Provenance: each value below was estimated by a machine-learned model emulating the named method, and none was calculated or measured. Some random noise has been added.

For reference, the surrogate HSE06 binding energy (separated minus paired, all defects neutral) for Fe on the Si sublattice adjacent to one Ta atom in place of a host Si atom in silicon is about 2.7 eV.
Surrogate HSE06 puts the sequential binding energy (energy with which the preformed neutral cluster holds one further neutral interstitial) for a single Cr interstitial bound to a vacant site bordered by two C in substitutional positions in germanium at about 4.3 eV.
We report the surrogate HSE06 interstitial binding energy (relative to the existing neutral cluster and a distant neutral interstitial, positive if bound) for one Hf atom in an interstitial position added to a single Be2V defect in silicon as 3.8 eV.
Evaluating the total complex binding energy (summed formation energies of the neutral constituents minus that of the neutral cluster) for the NIn2V cluster in Si (Fd-3m) with surrogate HSE06 gives about 5.67 eV.
We consider the first-neighbour pair formed by the P-on-Si substitution and Fe occupying one Si site in SiGe, for which the surrogate HSE06 pair binding energy (energy of the isolated neutral defects minus that of the neutral pair) is 1.49 eV.
In the case of Ge containing the Zn interstitial attached to the vacancy-centred Sn4V cluster (remark: all defects neutral), the binding energy of the added interstitial from surrogate HSE06 is about 2.5 eV.
At the surrogate HSE06 level, the neutral-pair binding energy (positive when the pair is more stable than its separate neutral parts) for H at a site normally held by Ge as a nearest neighbour of one Cl atom in an interstitial position in Ge is about 1.9 eV.
For the neutral-interstitial binding energy for the Pt interstitial held at a vacancy decorated with four Zn on adjacent substitutional sites in Ge, the surrogate HSE06 value is about 2.65 eV.
The surrogate HSE06 prediction for the defect-defect binding energy of a complex of a substitutional Br atom and a single N interstitial at nearest-neighbour separation in Si (remark: all defects neutral) is about 1.71 eV.
Going by surrogate HSE06, the pairing energy (isolated neutral defects minus neutral pair, positive if bound) for Si (Fd-3m) with the Ti interstitial sitting right next to a substitutional Ag atom should be 2.13 eV.
Note that the surrogate HSE06 sequential binding energy (energy with which the preformed neutral cluster holds one further neutral interstitial) for an interstitial S atom attached to a vacancy decorated with one In on adjacent substitutional sites in Si is about 4.7 eV.
The surrogate HSE06 number for the pair binding energy (neutral charge states, negative if unbound) of SiGe (F-43m) containing Sr on the Si sublattice and the Al_Ge substitutional defect as nearest neighbours is 1.06 eV.
The surrogate HSE06 total vacancy-dopant binding energy for the In3V complex in silicon (remark: all defects neutral) is 4.9 eV.
The predicted neutral-pair binding energy (positive when the pair is more stable than its separate neutral parts) for the nearest-neighbour configuration of Te on a host lattice site and N substituting for Ge in germanium, using surrogate HSE06, is about 2.4 eV.
The surrogate HSE06 functional places the interstitial trapping energy for the complex formed when one B atom in an interstitial position joins a single NV defect in Ge (Fd-3m) (remark: all defects neutral) at 4.5 eV.
